Values estimated by a neural network for known or invented materials (not calculations)

Calculations on La3Rh2Al2 (Pbcm, orthorhombic) with ML-DFT-r2SCAN yield an estimated band gap of 0.0 eV.

With ML-DFT-r2SCAN, we obtain for the (101) facet of NbCuAs (Pnma, orthorhombic) a specific surface energy of 1.2 J m-2.

With ML-DFT-r2SCAN, we obtain for MnP-type RhSb a room-temperature resistivity of 33 uOhm cm.

With ML-r2SCAN with hybrid band edges, we obtain for a gallium nitride channel with a strontium germanate dielectric (remark: a learned potential made the glass; this method failed a lab check) a conduction-band edge of SrGeO3 above that of GaN of 1.3 eV.